Surrogate-model predictions

## h-boron nitride, Ge_B-Br_N complex
surrogate HSE06 results
binding energy for EF = Ev + Eg/2 (energy released on pairing): 2.11 eV

## 4H-silicon carbide, Sb_C-S_Si complex
ML-predicted HSE06 results
remark: shallow levels aren't counted
(+3/+2) CTL above the VBM: 1.04 eV

## AlN (aluminum nitride), Coᵢ-Ga_N complex
surrogate HSE06 results
remark: shallow levels aren't counted
(+6/+5) CTL above the VBM: 0.09 eV

## HfZrO4 (space group Pc), Mg on Hf's site next to P on Zr's site, an ordered alloy
ML-estimated HSE06 results
binding energy for neutral defects (energy released on pairing): 4.35 eV

## α-Al2O3 (space group R-3c), Cl on O's site next to Ta on Al's site
surrogate HSE06 results
binding energy for (Cl_O-Ta_Al)⁺¹ from Cl_O⁺¹ + Ta_Al⁰ (energy released on pairing): 0.5 eV

## GaP (gallium phosphide), v_Ga-Sr_Ga complex
estimated HSE06 results
binding energy for (Sr_Ga-v_Ga)⁻¹ from Sr_Ga⁻¹ + v_Ga⁰ (energy released on pairing): 1.15 eV

## β-gallium oxide, Mnᵢ-Gaᵢ complex
ML-predicted HSE06 results
binding energy for Fermi level at the host's own trapped hole's level (energy released on pairing): -2.54 eV

## monoclinic ZrO2 (space group P21/c), C on Zr's site next to In on Zr's site
ML-estimated HSE06 results
remark: shallow levels aren't counted
acceptor ionization energy (0/-1): 1.1 eV

## hexagonal lanthanum oxide, Cdᵢ diffusion, charge state 0
ML-predicted r2SCAN results
migration barrier: 0.82 eV

## cubic diamond (carbon), Liᵢ-S_C complex
estimated HSE06 results
binding energy for (S_C-Liᵢ)⁺³ from S_C⁺² + Liᵢ⁺¹ (energy released on pairing): -2.17 eV

## monoclinic InGaZnO₄ (IGZO) (space group P2/m), Fᵢ-Coᵢ complex, ordered alloy
ML-predicted HSE06 results
remark: shallow levels aren't counted
(+1/0) CTL above the VBM: 2.37 eV

## m-hafnium oxide, Cuᵢ-Al_Hf complex
ML-HSE06 results
binding energy for (Al_Hf-Cuᵢ)⁰ from Al_Hf⁻¹ + Cuᵢ⁺¹ (energy released on pairing): 1.07 eV

## cubic BAs (space group F-43m), B on As's site next to interstitial Ni
ML-predicted HSE06 results
binding energy for (B_As-Niᵢ)⁻¹ from B_As⁻¹ + Niᵢ⁰ (energy released on pairing): 0.73 eV

## wurtzite ZnO (space group P63mc), In on Zn's site next to Mn on Zn's site
surrogate HSE06 results
remark: shallow levels aren't counted
(+2/+1) CTL below the CBM: 2.06 eV

## MgO (magnesium oxide), Sn_Mg-Li_Mg complex
ML-predicted HSE06 results
binding energy for (Li_Mg-Sn_Mg)⁻¹ from Li_Mg⁻¹ + Sn_Mg⁰ (energy released on pairing): 0.18 eV

## wurtzite GaN (space group P63mc), F on N's site next to Nb on Ga's site
estimated HSE06 results
remark: shallow levels aren't counted
(+2/+1) CTL below the CBM: 0.85 eV

## β-silicon nitride, Naᵢ-P_Si complex
ML-estimated HSE06 results
remark: shallow levels aren't counted
(0/-2) CTL above the VBM: 4.37 eV

## diamond cubic Si (space group Fd-3m), Sb on Si's site next to Se on Si's site
ML-HSE06 results
remark: shallow levels aren't counted
(+2/+1) CTL above the VBM: 0.02 eV

## bulk 2H-tungsten diselenide, Inᵢ diffusion, charge state +1
ML-r2SCAN results
migration barrier: 1.56 eV

## GaAs (gallium arsenide), F_As-Cl_As complex
ML-estimated HSE06 results
remark: shallow levels aren't counted
(+2/0) CTL above the VBM: 0.75 eV

## zinc-blende SiGe (space group F-43m), Mg on Si's site next to Sn on Ge's site, an ordered alloy
ML-estimated HSE06 results
remark: shallow levels aren't counted
acceptor ionization energy (0/-1): 0.27 eV

## TiO2 (space group P42/mnm), Re migration by the interstitial mechanism, rutile, charge +3
ML-predicted r2SCAN results
migration barrier: 2.02 eV

## bixbyite indium oxide (space group Ia3̄), P_In-Mg_In complex
surrogate HSE06 results
remark: shallow levels aren't counted
(+2/+1) CTL below the CBM: 2.1 eV

## α-quartz SiO2 (space group P3221), Hf on Si's site next to Se on O's site
ML-predicted HSE06 results
remark: shallow levels aren't counted
(+4/+3) CTL above the VBM: 0.15 eV

## GaSb (gallium antimonide), Arᵢ diffusion, charge state 0
ML-estimated HSE06 results
migration barrier: 1.01 eV

## ZrSiO4 (space group I41/amd), Ba on Zr's site next to Si on Zr's site
ML-predicted HSE06 results
binding energy for p-type limit, EF = Ev (energy released on pairing): 0.66 eV

## GeO2 (space group P3121), H migration by the interstitial mechanism, α-quartz, charge -1
estimated r2SCAN results
migration barrier: 0.7 eV

## rutile tin dioxide, Geᵢ diffusion, charge state +4
surrogate HSE06 results
migration barrier: 0.7 eV

## fluorite-type calcium fluoride, Crᵢ diffusion, charge state +3
surrogate HSE06 results
migration barrier: 2.25 eV

## 2H-molybdenum disulfide (space group P6₃/mmc), Ta_Mo-S_Mo complex
surrogate HSE06 results
binding energy for p-type limit, EF = Ev (energy released on pairing): 0.29 eV

## cubic yttrium oxide (space group Ia3̄), Hᵢ-S_O complex
ML-estimated HSE06 results
remark: shallow levels aren't counted
(+5/+3) CTL above the VBM: 0.61 eV